formula; method; remark; Young's modulus of elasticity [GPa]
AlGeOx glass (Al:Ge = 85:15); ML-r2SCAN+rVV10; a learned potential made the glass; 153
Si:H glass (59 at.% H, 2.001 g/cc); ML-r2SCAN+rVV10; a learned potential made the glass; 64
amorphous Hf65Au18Si17 oxide; ML-r2SCAN+rVV10; a learned potential made the glass; 114
Si-Hf-O-N glass (cation ratio Si:Hf = 73:27, N/(N+O) = 0.83); ML-r2SCAN+rVV10; a learned potential made the glass; 196
amorphous Co59Ta15B19Si7; ML-r²SCAN; "a learned potential made the glass; the modulus is about 15% above a fully relaxed glass's"; 199
MoH glass (atomic ratio Mo:H = 90:10, 2.280 g/cc); ML-r2SCAN+rVV10; a learned potential made the glass; 192
Ge–Te–Se glass (10 at.% Ge, 59 at.% Te and 31 at.% Se); ML-r2SCAN+rVV10; a learned potential made the glass; 17
Ge–Si–Te glass (29 at.% Ge, 9 at.% Si and 62 at.% Te); ML-r2SCAN+rVV10; a learned potential made the glass; 22